Surrogate-model predictions

Formula, Method, Remark, Result
AlF3 (11−20)/Ca (111) interface, ML-r2SCAN+rVV10, this method failed a lab check: a work of adhesion's change between two substrates, separation work 0.9 J m-2
Al3Sc(111) on TaC(110) (rock salt structure), ML-r2SCAN+rVV10, "this method has passed no lab check, and failed one on pairs that react", separation work 3.7 J m-2
Li2SiO3 (100)/Bi (0001) interface, ML-r2SCAN+rVV10, this method failed a lab check: a work of adhesion's change between two substrates, separation work 0.2 J m-2
Im-3m Ta (110)/Fm-3m Be2C (111), ML-r2SCAN+rVV10, this method failed a lab check: work of separation, ideal work of separation (W_sep) 3.1 J m-2